At the ML-r2SCAN+rVV10 level, C2H8AsNO3 in P21 shows a shear modulus of 8.7 GPa.
According to ML-r2SCAN, orthorhombic BaCuCrSe<sub>3</sub> in Pbca has a hole mass of 1.05 m_e.
According to ML-HSE06, the monoclinic Ge<sub>3</sub>Sn<sub>2</sub>S<sub>8</sub>(31-1) surface in C2/m (from the bulk band edges) has an ionization energy of 5.77 eV.
According to ML-r2SCAN, Al3Ti on amorphous HfSiO4 (remark: a learned potential made the glass; this method failed a lab check) has an effective work function of 3.90 eV.
At the ML-r2SCAN level, a-N<sub>0.52</sub>Fe<sub>0.32</sub>Al<sub>0.16</sub> (remark: a learned potential made the glass) shows a density of 4.69 g/cm³.
According to ML-HSE06, NaAl(ZnO4)2 in P21/m has an electronic permittivity of 2.78.
At the ML model of the study of adsorption in HSE06 (starting from r2SCAN's structures) level, the monoclinic BiY<sub>7</sub>O<sub>12</sub>(011) surface in C2/c shows an adsorption energy of OH by HSE06 of 0.69 eV.
At the ML-r2SCAN level, PdRu5Ga4 in P4/mmm shows a plasma frequency of 5.59 eV.
According to ML-r2SCAN, SrCaZnN2 in P3m1 has a static dielectric constant of 18.0.
At the ML-HSE06 on a learned potential's paths level, zinc hopping between interstitial positions in monoclinic Zn<sub>3</sub>MoN<sub>4</sub> in C2 (ion charge: 2, path: the easiest) shows a migration barrier of 0.34 eV.
According to ML-r2SCAN+rVV10 with HSE06 band edges, molybdenum-site tantalum in rhombohedral molybdenum(IV) telluride (MoTe<sub>2</sub>) in R3m (in the growth that favours it most) (remark: further charges may be stable) has a formation energy with Fermi level in mid gap of -0.24 eV.
According to ML-r2SCAN+U+rVV10, triclinic Sc<sub>2</sub>Cr<sub>2</sub>FeCuO<sub>8</sub> in P-1 has a shear modulus of 66 GPa.
According to ML-RPBE, the tetragonal FeAl<sub>2</sub>Ge(001) surface in I4mm has an adsorption energy of N by RPBE of -0.59 eV.
According to ML-r2SCAN, the (001) surface of Ti2TaRu3 in P4/mmm has a work function of 3.40 eV.
According to ML-HSEsol, cubic KBe(SO<sub>4</sub>)F in P2<sub>1</sub>3 has a predicted band gap of 8.52 eV.
At the ML-r2SCAN+rVV10 level, triclinic Rb<sub>2</sub>HgBe<sub>15</sub>NiTi<sub>16</sub>Te<sub>16</sub> in P1 shows a shear modulus of 25.8 GPa.